# Surrogate-model predictions

ZnₓCd₁₋ₓSe (x = 0.5)/Zn₀.₅Mg₀.₅Se₀.₅Te₀.₅ grown on GaAs(001); ML-HSE06 with spin–orbit coupling (remark: this method failed a lab check); VBM of Zn₀.₅Cd₀.₅Se relative to Zn₀.₅Mg₀.₅Se₀.₅Te₀.₅: -0.37 eV
GaSb/Zn0.375Cd0.625S on GaAs(110); ML-HSE06 with spin–orbit coupling (remark: this method failed a lab check); VBM of GaSb relative to Zn₀.₃₇₅Cd₀.₆₂₅S: 2.46 eV
In0.25Al0.75P/In0.25Ga0.75P on GaAs0.875P0.125(110); ML-HSE06 with spin–orbit coupling (remark: this method failed a lab check); VBM of In₀.₂₅Al₀.₇₅P relative to In₀.₂₅Ga₀.₇₅P: -0.42 eV
GaSb/In₀.₅₆₂₅Al₀.₀₆₂₅Ga₀.₃₇₅As grown on InP(110); ML-HSE06 with spin–orbit coupling (remark: this method failed a lab check); VBM of GaSb relative to In₀.₅₆₂₅Al₀.₀₆₂₅Ga₀.₃₇₅As: 0.91 eV
Al0.625Ga0.375As/In0.625Ga0.375P on Al0.8125Ga0.1875As(110); ML-HSE06 with spin–orbit coupling (remark: this method failed a lab check); VBM of Al₀.₆₂₅Ga₀.₃₇₅As relative to In₀.₆₂₅Ga₀.₃₇₅P: 0.05 eV
In₀.₇₅Ga₀.₂₅As₀.₈₁₂₅Sb₀.₁₈₇₅/In₀.₆₈₇₅Ga₀.₃₁₂₅As₀.₄₃₇₅Sb₀.₅₆₂₅ grown on InP(001); ML-HSE06 with spin–orbit coupling (remark: this method failed a lab check); VBM of In₀.₇₅Ga₀.₂₅As₀.₈₁₂₅Sb₀.₁₈₇₅ relative to In₀.₆₈₇₅Ga₀.₃₁₂₅As₀.₄₃₇₅Sb₀.₅₆₂₅: -0.37 eV
AlAs0.75Sb0.25/InP on InP(001); ML-HSE06 with spin–orbit coupling (remark: this method failed a lab check); VBM of AlAs₀.₇₅Sb₀.₂₅ relative to InP: 0.31 eV
In0.5Ga0.5P/In0.1875Ga0.8125P on GaAs(001); ML-HSE06 with spin–orbit coupling (remark: this method failed a lab check); VBM of In₀.₅Ga₀.₅P relative to In₀.₁₈₇₅Ga₀.₈₁₂₅P: -0.11 eV
AlₓGa₁₋ₓAs (x = 0.5625)/In₀.₃₁₂₅Al₀.₁₈₇₅Ga₀.₅P grown on GaAs(001); ML-HSE06 with spin–orbit coupling (remark: this method failed a lab check); VBM of Al₀.₅₆₂₅Ga₀.₄₃₇₅As relative to In₀.₃₁₂₅Al₀.₁₈₇₅Ga₀.₅P: 0.21 eV
ZnSe0.25Te0.75/Zn0.5Cd0.5S0.125Se0.125Te0.75 on GaSb(110); ML-HSE06 with spin–orbit coupling (remark: this method failed a lab check); VBM of ZnSe₀.₂₅Te₀.₇₅ relative to Zn₀.₅Cd₀.₅S₀.₁₂₅Se₀.₁₂₅Te₀.₇₅: 0.04 eV
Cd0.8125Mg0.1875Te/CdTe on CdTe(110); ML-HSE06 with spin–orbit coupling (remark: this method failed a lab check); VBM of Cd₀.₈₁₂₅Mg₀.₁₈₇₅Te relative to CdTe: -0.12 eV
GaAs₁₋ₓPₓ (x = 0.125)/In₀.₄₃₇₅Al₀.₃₁₂₅Ga₀.₂₅P grown on GaAs(001); ML-HSE06 with spin–orbit coupling (remark: this method failed a lab check); VBM of GaAs₀.₈₇₅P₀.₁₂₅ relative to In₀.₄₃₇₅Al₀.₃₁₂₅Ga₀.₂₅P: 0.61 eV
Al₀.₀₆₂₅Ga₀.₉₃₇₅As₀.₃₁₂₅P₀.₆₈₇₅/InₓGa₁₋ₓP (x = 0.125) grown on Al₀.₁₂₅Ga₀.₈₇₅P(001); ML-HSE06 with spin–orbit coupling (remark: this method failed a lab check); VBM of Al₀.₀₆₂₅Ga₀.₉₃₇₅As₀.₃₁₂₅P₀.₆₈₇₅ relative to In₀.₁₂₅Ga₀.₈₇₅P: 0.16 eV
InAs₁₋ₓPₓ (x = 0.5)/Al₀.₆₂₅Ga₀.₃₇₅As₀.₆₂₅Sb₀.₃₇₅ grown on InP(001); ML-HSE06 with spin–orbit coupling (remark: this method failed a lab check); VBM of InAs₀.₅P₀.₅ relative to Al₀.₆₂₅Ga₀.₃₇₅As₀.₆₂₅Sb₀.₃₇₅: -0.21 eV
GaAs₁₋ₓSbₓ (x = 0.75)/AlₓGa₁₋ₓAs (x = 0.5) grown on InAs(001); ML-HSE06 with spin–orbit coupling (remark: this method failed a lab check); VBM of GaAs₀.₂₅Sb₀.₇₅ relative to Al₀.₅Ga₀.₅As: 0.47 eV
InN0.5P0.5/GaAs0.75Sb0.25 on GaAs(001); ML-HSE06 with spin–orbit coupling (remark: this method failed a lab check); VBM of InN₀.₅P₀.₅ relative to GaAs₀.₇₅Sb₀.₂₅: -0.39 eV